Surrogate-model predictions

{"formula": "silicon-I", "case": "vacancy–Co defect pair (V_Si–Co_i)", "xc": "ML-HSE06", "binding energy (positive if they attract) (v_Si(0) + Co_i(+1) → v_Si–Co_i(+1)) [eV]": 1.15}